Estimates for ideal, clean interfaces

Formula	Theory	Remark	W$_{sep}$ [J m-2]
Y$_{3}$Ge$_{5}$ (001) [Fdd2]/Cu$_{3}$Au (110) [Pm$\bar{3}$m]	surrogate r²SCAN+rVV10	-	2.39
C2 Ni5Ge3(100) on Fm-3m SnTe(100)	surrogate r²SCAN+rVV10	this method failed a lab check: work of separation	1.87
Ni$_{3}$B (001) [Pnma]/Ta (110) [Im$\bar{3}$m]	surrogate r²SCAN+rVV10	-	5.18
Ni$_{3}$S$_{2}$ (01$\bar{1}$2) [R32]/ZrRu (100) [Pm$\bar{3}$m]	surrogate r²SCAN+rVV10	-	4.3
PrHg (111) [Pm$\bar{3}$m]/Ca (100) [Fm$\bar{3}$m]	surrogate r²SCAN+rVV10	-	1.36
Gd$_{2}$BiO$_{2}$ (101) [I4/mmm]/Sb$_{2}$Se$_{3}$ (100) [Pnma]	surrogate r²SCAN+rVV10	this method failed a lab check: work of separation	0.59
BiTi$_{8}$O$_{7}$ (010) [Cmmm]/Sb$_{2}$Te (0001) [P$\bar{3}$m1]	surrogate r²SCAN+rVV10	-	0.61
Ti$_{2}$O (10$\bar{1}$0) [P$\bar{3}$m1]/Ni$_{3}$P (101) [I$\bar{4}$]	surrogate r²SCAN+rVV10	-	4.85
MgAl$_{2}$C$_{2}$ (10$\bar{1}$1) [P$\bar{3}$m1]/CaSb$_{2}$O$_{6}$ (11$\bar{2}$0) [P$\bar{3}$1m]	surrogate r²SCAN+rVV10	-	1.81
Zr$_{5}$Si$_{3}$ (10$\bar{1}$0) [P6$_{3}$/mcm]/In (101) [I4/mmm]	surrogate r²SCAN+rVV10	-	2.68
CuSe$_{2}$ (101) [Pnnm]/CoAl (110) [Pm$\bar{3}$m]	surrogate r²SCAN+rVV10	-	1.95
Sr (10$\bar{1}$0) [P6$_{3}$/mmc]/LiI (110) [Fm$\bar{3}$m]	surrogate r²SCAN+rVV10	this method failed a lab check: work of separation	0.36
Ir$_{3}$Si (001) [I4/mcm]/Nb$_{3}$Au (100) [Pm$\bar{3}$n]	surrogate r²SCAN+rVV10	-	5.64
Co$_{2}$Si (001) [Pnma]/TiSb$_{2}$ (112) [I4/mcm]	surrogate r²SCAN+rVV10	-	2.32
SiO$_{2}$ (101) [I$\bar{4}$2d]/K$_{2}$SiF$_{6}$ (111) [Fm$\bar{3}$m]	surrogate r²SCAN+rVV10	-	0.25
Pd (111) [Fm$\bar{3}$m]/Si$_{3}$N$_{4}$ (0001) [P6$_{3}$/m]	surrogate r²SCAN+rVV10	this method failed a lab check: work of separation	3.04
Nb$_{4}$O$_{5}$ (100) [P4$_{2}$/nmc]/TiSi (210) [Pnma]	surrogate r²SCAN+rVV10	-	2.96
CuZn (110)/LaGaO$_{3}$ (120) interface	surrogate r²SCAN+rVV10	this method failed a lab check: a work of adhesion's change between two substrates	1.15
Fd-3m Si(100) on Fm-3m YN(100)	surrogate r²SCAN+rVV10	-	1.51
NiGe (101) [Pnma]/Sn (110) [I4$_{1}$/amd]	surrogate r²SCAN+rVV10	-	2.01
Ta$_{5}$Si$_{3}$ (211) [I4/mcm]/MoS$_{2}$ (0001) [P6$_{3}$/mmc]	surrogate r²SCAN+rVV10	this method failed a lab check: work of separation	0.82
GeSe (100) [Pnma]/AgGaTe$_{2}$ (110) [I$\bar{4}$2d]	surrogate r²SCAN+rVV10	-	0.31
TiGa₃(101) on a BaNiO₃(10-10) substrate	surrogate r²SCAN+rVV10	this method failed a lab check: work of separation	2.16
LaSb (100) [Fm$\bar{3}$m]/Sr$_{2}$Nb$_{5}$O$_{9}$ (001) [P4/mmm]	surrogate r²SCAN+rVV10	-	0.84